Surrogate-model predictions

wurtzite GaN, Ru_i in the 0 charge state
functional: ML-predicted r2SCAN
diffusion barrier: 1.3 eV

wurtzite ZnO, As in interstitial configuration, q = +5
functional: estimated r2SCAN
long-range migration barrier: 1.93 eV

SiC, substitutional Ba on the Si sublattice diffusing with a Si vacancy in charge state 0, 3C
functional: estimated HSE06
migration barrier: 5.7 eV

GaAs [F-43m], Zr migration by the interstitial mechanism, zinc-blende, charge 0
functional: estimated r2SCAN
rate-limiting migration barrier: 1.68 eV

ZrSiO4 [I41/amd], Pd migration by the interstitial mechanism, zircon-type, charge +1
functional: ML-estimated r2SCAN
energy barrier for diffusion (excluding formation): 0.39 eV

NiSi, P on the Ni site paired with a Ni vacancy, orthorhombic
functional: surrogate r2SCAN
migration enthalpy: 2.13 eV

MgO [Fm-3m], Na interstitial [+1], rock-salt
functional: surrogate r2SCAN
migration energy: 1.06 eV

orthorhombic Si2N2O, N-site Ga with an adjacent N vacancy with charge +1
functional: ML-estimated HSE06
migration energy: 4.1 eV

HfSiO4 [I41/amd], migration of interstitial Ge, zircon-type, charge -2
functional: estimated r2SCAN
diffusion barrier: 0.84 eV

In2O3 [Ia-3], Cu migration by the vacancy mechanism, bixbyite, on In's site, paired with a vacancy of In, charge -4
functional: ML-estimated r2SCAN
kinetic barrier to long-range diffusion: 1.89 eV

YF3 [Pnma], Re atom at an interstitial site [+3], orthorhombic
functional: estimated HSE06
migration energy: 2.06 eV

ZrO2 [P42/nmc], mobile interstitial Co [+1], tetragonal
functional: estimated r2SCAN
activation energy for migration: 1.91 eV